Surrogate-model predictions

According to ML-HSE06, the Be-K pair (BeAl–KAl) in wurtzite aluminum nitride (remark: shallow levels aren't counted) has a transition level above valence band (+2/+1) of 0.19 eV.

According to surrogate HSE06, Cl on As's site next to Te on As's site in zinc-blende GaAs (F-43m) (remark: shallow levels aren't counted) has a transition level above valence band (+3/+1) of 0.62 eV.

According to estimated HSE06, the Ge-F pair (Ge_C–F_i) in diamond (carbon) (remark: shallow levels aren't counted) has a transition level above valence band (0/-1) of 0.68 eV.

At the ML-predicted HSE06 level, the Sr-Li pair (Sr_Hf–Li_i) in ferroelectric orthorhombic hafnium oxide (remark: shallow levels aren't counted) shows a transition level above valence band (+1/-1) of 1.08 eV.

According to estimated HSE06, the W-Y pair (WZr–YHf) in HZO (Pc, no. 7) (chemically ordered alloy) (remark: shallow levels aren't counted) has a transition level above valence band (-2/-4) of 5.17 eV.

According to ML-HSE06, the vacancy-N pair (V_Si–N_i) in diamond cubic silicon (remark: shallow levels aren't counted) has a transition level above valence band (0/-1) of 0.78 eV.

At the estimated HSE06 level, the Zn-Cu pair (Zn_C–Cu_i) in 4H-silicon carbide (P63mc, no. 186) (remark: shallow levels aren't counted) shows a transition level above valence band (+2/+1) of 0.22 eV.

According to ML-predicted HSE06, the Cd-Hf pair (CdZr–HfSi) in zircon (ZrSiO4) (remark: shallow levels aren't counted) has a transition level above valence band (-1/-2) of 1.33 eV.

According to estimated HSE06, the In-Cr pair (In_Al–Cr_i) in theta-alumina (remark: shallow levels aren't counted) has a transition level above valence band (+1/0) of 4.7 eV.

At the surrogate HSE06 level, the Li-Co pair (Li_Ga–Co_i) in α-gallium nitride (remark: shallow levels aren't counted) shows a transition level above valence band (+1/0) of 1.25 eV.

According to surrogate HSE06, the F-F pair (F_i–F_i) in beta-gallium oxide (C2/m, no. 12) (remark: shallow levels aren't counted) has a transition level above valence band (0/-1) of 1.75 eV.